| compound | space group | system | method | remark | result |
|---|---|---|---|---|---|
| Pt8Ga2In | I4/mmm | - | ML-r2SCAN | - | predicted band gap 0.00 eV |
| Co3C2B | P-1 | - | ML-r2SCAN | - | shear modulus 100 GPa |
| melt-quenched amorphous hafnium silicon aluminum oxynitride (Si/(Hf+Si+Al) = 0.29, Al/(Hf+Si+Al) = 0.24, N/(N+O) = 0.23) | - | - | ML-r2SCAN with HSE06's shift | a learned potential made the glass; this method failed a lab check | predicted Tauc gap 4.38 eV |
| Cu3PS4 (copper thiophosphate) | P-43m | temperature: 300 | ML-r2SCAN+rVV10 | - | mean lattice thermal conductivity with one isotope of each element at 300 K by the Boltzmann equation in r2SCAN 4.6 W/(m K) |